Task: estimate the ML-r²SCAN+rVV10 result for Hf6TaTe16 in #12.
Answer: B_0 27 GPa

Q: What does ML-HSE06+D3 give for KScSe2 in R-3m?
A: The predicted band gap is 2.3 eV.